Estimates, from a fitted model

# ML-estimated band-gap energy [electronvolts]; ML-estimated hardness [GPa]; ML-estimated highest phonon frequency [cm-1]; ML-estimated formation energy [eV/atom]; ML-estimated elastic modulus [gigapascals]
chalcopyrite SnCdSb2 is 0.10 2.17 191 -0.05 48.4
SnGaNaS4 is 2.78 1.88 398 -0.87 28.2
AlCsTe2 (I4/mcm, tetragonal) is 2.74 0.93 358 -1.01 17.8
Cd0.8Zn0.2In2Se4 is 1.68 1.77 221 -0.68 43.9
WCs2Se4 is 2.05 0.81 323 -0.95 14.2
SmB0.85Ga0.15Sb2O8 is 3.51 7.4 1091 -2.34 136
Ag2BeSiS4 is 3.54 3.15 595 -0.68 68
HgK2S2 is 2.85 0.74 337 -0.98 26.7
SiCd3O is 0.80 2.66 398 -0.45 57
Y0.33Yb0.67PO4 is 4.35 9.1 1114 -3.30 175
TeW3Se7Br6 is 1.35 1.07 339 -0.41 23.7
Na2ZnSn2Se6 (Fdd2, orthorhombic) is 2.17 1.41 274 -0.74 26.7
Lu0.91Eu0.09VO4 (I41/amd, tetragonal) is 3.75 7.4 913 -3.14 141
Si0.92Sn0.08F4 is 9.72 2.30 965 -3.28 23.6
Bi2Sn4Te7 is 0.23 0.55 139 -0.30 48.0
Bi1.8As0.2Se3 (R-3m, rhombohedral) is 0.42 1.09 193 -0.28 50